* amorphous InNbCrSc (atomic ratio In:Nb:Cr:Sc = 61:18:15:6): ML-r²SCAN (remark: a learned potential made the glass; the modulus is about 15% above a fully relaxed glass's) elastic modulus (E) 63 GPa
* amorphous Si20Ti13.3O66.7: ML-r2SCAN+rVV10 (remark: a learned potential made the glass) elastic modulus (E) 67 GPa
* amorphous SrCoH (atomic ratio Sr:Co:H = 52:11:37, mass density 2.093 g cm⁻³): ML-r2SCAN+rVV10 (remark: a learned potential made the glass) elastic modulus (E) 33 GPa
* amorphous Si29.6Nb7.4O33.4N29.6: ML-r2SCAN+rVV10 (remark: a learned potential made the glass) elastic modulus (E) 139 GPa
* amorphous GeTeSe (atomic ratio Ge:Te:Se = 4:47:49): ML-r2SCAN+rVV10 (remark: a learned potential made the glass) elastic modulus (E) 16 GPa
* amorphous Si29.8Na7O63.2: ML-r2SCAN+rVV10 (remark: a learned potential made the glass) elastic modulus (E) 59 GPa
* amorphous Si33.8B9.5O6.2N50.4: ML-r2SCAN+rVV10 (remark: a learned potential made the glass) elastic modulus (E) 229 GPa
* amorphous Zr29.1Sr6.4O64.5: ML-r2SCAN+rVV10 (remark: a learned potential made the glass) elastic modulus (E) 117 GPa